Estimates, from a fitted model

ML-estimated thermal conductivity [W/(m K)]:
CoGeV, 8.7
Mg2Ge0.7Si0.3, 3.88
phosphorus pentachloride (#14), 1.17
Ho2CrSe3F15, 1.01
Bi8K2Se3, 2.53
AgN2V, 6.7
CsEuTe, 0.92
GdN0.9P0.1, 5.1
Zr0.39Ti0.61CoSb, 13.2
Cs2Li2Lu2O17W4, 1.34
Mg0.9FeCo0.1O2, 5.4
Mn0.0036Rh0.3564Ir0.58Se2, 3.46
Li0.8Rb0.2GaS2, 3.45
LiCd0.4Zn0.6P, 4.42
BrHgI2Li2, 0.399
ClCr3S4, 3.10
GdLaO3, 2.12
CaO6Pr2Ti, 2.19
BiOPrSe2, 1.40
AlClMg2N2, 6.5
RhSiTe3, 2.23
iron(III) sulfide, 5.1
KGaTe2, 1.27
CoSbW, 7.9